Approximate values from a learned model for possibly hypothetical materials:

When SrZnGa₂S₅ (R3̄c, rhombohedral) (at 300 K) is calculated with ML-DFT-r2SCAN, the median heat-carrier speed is 2.2 km/s. When NdNiO₂(O₂) (P1̄, triclinic) (at 300 K) is calculated with ML-r2SCAN+U, the median heat-carrier speed is 2.9 km/s. When InBr3 (C2/m) (at 300 K) is calculated with ML-r2SCAN+rVV10, the median heat-carrier speed is 1.5 km/s. We ran ML-r2SCAN+rVV10 on Cs4UCoSbS7 (Cmcm) (at 300 K) and found that its median heat-carrier speed is 1.5 km/s. We ran ML-r2SCAN+U on BaMn(PO4)2 (P-3) (at 300 K) and found that its median heat-carrier speed is 2.8 km/s. When ordered Mg₀.₅Zn₀.₅Cu₂GeS₄ (P2₁, monoclinic) (at 300 K) is calculated with ML-DFT-r2SCAN, the median heat-carrier speed is 2.7 km/s. We ran ML-DFT-r2SCAN on Lu₂ZrO₅ (P2₁/c, monoclinic) (at 300 K) and found that its median heat-carrier speed is 2.7 km/s. We ran ML-r2SCAN+rVV10 on AgTbS₂ (R3̄m, rhombohedral) (at 300 K) and found that its median heat-carrier speed is 2.3 km/s. We ran ML-DFT-r2SCAN on CaAlGeN₃ (P2₁, monoclinic) (at 300 K) and found that its median heat-carrier speed is 4.5 km/s. When Be3S2Se (Cc) (at 300 K) is calculated with ML-r2SCAN+rVV10, the median heat-carrier speed is 4.0 km/s. We ran ML-DFT-r2SCAN on TiO(SO4) (C2/c) (at 300 K) and found that its median heat-carrier speed is 3.3 km/s. We ran ML-DFT-r2SCAN on Sr₂TiSnSi₂O₁₀ (P1̄, triclinic) (at 300 K) and found that its median heat-carrier speed is 3.0 km/s. When Sr₂CrFeO₅ (Ima2, orthorhombic) (at 300 K) is calculated with ML-r2SCAN+U, the median heat-carrier speed is 3.3 km/s. We ran ML-r2SCAN+rVV10 on Ca₇Cd₃GeTe₁₁ (P31m, trigonal) (at 300 K) and found that its median heat-carrier speed is 1.6 km/s. We ran ML-r2SCAN+U on SnCoO(PO₄) (P2₁/c, monoclinic) (at 300 K) and found that its median heat-carrier speed is 2.5 km/s. When olivine-type NaHoGeO₄ (at 300 K) is calculated with ML-DFT-r2SCAN, the median heat-carrier speed is 2.7 km/s. When MgNi₂O₃ (Immm, orthorhombic) (at 300 K) is calculated with ML-r2SCAN+U, the median heat-carrier speed is 4.4 km/s. When La3FeSnSe7 (P63) (at 300 K) is calculated with ML-DFT-r2SCAN, the median heat-carrier speed is 1.7 km/s. We ran ML-DFT-r2SCAN on CuGeF₆ (C2/c, monoclinic) (at 300 K) and found that its median heat-carrier speed is 2.5 km/s. When AgSc₄AlTe₈ (P4̄2m, tetragonal) (at 300 K) is calculated with ML-r2SCAN+rVV10, the median heat-carrier speed is 1.6 km/s. When Mg₄VO₅ (I4/m, tetragonal) (at 300 K) is calculated with ML-r2SCAN+U, the median heat-carrier speed is 5.4 km/s. We ran ML-DFT-r2SCAN on ordered MgIn₀.₅Al₁.₅S₄ (R3̄m, rhombohedral) (at 300 K) and found that its median heat-carrier speed is 3.5 km/s. When Tb₉Dy₃B₈O₂₄F₁₂ (P3m1, trigonal) (at 300 K) is calculated with ML-DFT-r2SCAN, the median heat-carrier speed is 2.7 km/s. When Rb₄La₃ScS₈ (R3̄m, rhombohedral) (at 300 K) is calculated with ML-r2SCAN+rVV10, the median heat-carrier speed is 2.2 km/s.